# Output of a DFT surrogate for possibly hypothetical materials (not first-principles results)

ML-r2SCAN+rVV10 run on a-Se-In-S (31 at.% In and 31 at.% S, balance Se) (remark: a learned potential made the glass) finished: density = 4.73 g/cm³
ML-r2SCAN+rVV10 run on amorphous germanium bismuth oxide (Ge0.64Bi0.36O1.82) (remark: a learned potential made the glass) finished: density = 5.91 g/cm³
ML-r2SCAN+rVV10 run on amorphous Si79Ir21 oxide (remark: a learned potential made the glass) finished: density = 3.25 g/cm³
ML-r2SCAN+rVV10 run on amorphous As42Al23Sr20Hf15 oxynitride with 22% N (remark: a learned potential made the glass) finished: density = 5.08 g/cm³
ML-r2SCAN+rVV10 run on amorphous Ga52In28Zn20 oxide (remark: a learned potential made the glass) finished: density = 5.80 g/cm³
ML-r²SCAN run on amorphous Fe38Co51B11 (remark: a learned potential made the glass) finished: density = 8.09 g/cm³
ML-r2SCAN+rVV10 run on amorphous hafnium silicon aluminum zirconium oxide (Hf0.55Si0.23Al0.15Zr0.07O1.925) (remark: a learned potential made the glass) finished: density = 6.70 g/cm³
ML-r2SCAN+rVV10 run on amorphous germanium tantalum hafnium oxide (Ge0.55Ta0.28Hf0.17O2.14) (remark: a learned potential made the glass) finished: density = 5.74 g/cm³
ML-r2SCAN+rVV10 run on a-Se-La-Si-Te (30 at.% La, 19 at.% Si and 19 at.% Te, balance Se) (remark: a learned potential made the glass) finished: density = 5.36 g/cm³
ML-r2SCAN+rVV10 run on a-Te-S-B (14 at.% S and 9 at.% B, balance Te) (remark: a learned potential made the glass) finished: density = 5.12 g/cm³
ML-r²SCAN run on Ta-Au-Cu amorphous alloy (16 at.% Au and 13 at.% Cu, balance Ta) (remark: a learned potential made the glass) finished: density = 15.83 g/cm³
ML-r2SCAN+rVV10 run on a-Si30.1B5.8Al5.4O22.3N36.4 (remark: a learned potential made the glass) finished: density = 2.77 g/cm³
ML-r2SCAN+rVV10 run on La-As-Ge amorphous alloy (6 at.% As and 6 at.% Ge, balance La) (remark: a learned potential made the glass) finished: density = 6.07 g/cm³
ML-r2SCAN+rVV10 run on amorphous Hf44Ti36Si20 oxide (remark: a learned potential made the glass) finished: density = 6.04 g/cm³
ML-r2SCAN+rVV10 run on amorphous silicon yttrium strontium oxide (Si0.58Y0.28Sr0.14O1.72) (remark: a learned potential made the glass) finished: density = 3.55 g/cm³
ML-r2SCAN+rVV10 run on amorphous magnesium hafnium aluminum oxide (Mg0.43Hf0.33Al0.24O1.45) (remark: a learned potential made the glass) finished: density = 5.78 g/cm³